Estimates, from a fitted model

Columns: ML-estimated Debye temperature [K]; ML-estimated melting point [kelvins]; ML-estimated total thermal conductivity [W/(m K)]; ML-estimated Hill shear modulus [GPa]
NbMgSi 461, 1866, 16, 74
Al0.98Zn0.02 438, 875, 180, 29.7
YbCoIn 223, 1140, 7.4, 33.9
Al1.98Ga0.02Rh3.5S2 [C2/m] 344, 1545, 9, 67
Al2Sb 263, 885, 48, 23.2
BiCu2 220, 898, 37, 31.8
SrCu2As1.6Sb0.4 227, 1241, 13, 25.3
BaInAgSe3 191, 1205, 0.55, 20.0